Estimated by a model fitted to DFT

## RuAl(110) (Pm$\bar{3}$m)/In(101) (I4/mmm) interface
ML-predicted r²SCAN+rVV10 results
work of separation: 2.6 J/m²

## TiSi(110) (Pnma)/GaF$_3$(01$\bar{1}$2) (R$\bar{3}$c) interface
ML-predicted r²SCAN+rVV10 results
remark: this method failed a lab check: work of separation
work of separation: 1.2 J/m²

## Ta$_5$Si$_3$(110) (I4/mcm)/Ag$_2$BaGeS$_4$(100) (I$\bar{4}$2m) interface
ML-predicted r²SCAN+rVV10 results
remark: this method failed a lab check: work of separation
work of separation: 2.41 J/m²

## La(001) on MgCO3(10−14) (calcite structure)
ML-predicted r²SCAN+rVV10 results
remark: this method failed a lab check: a work of adhesion's change between two substrates
work of separation: 0.61 J/m²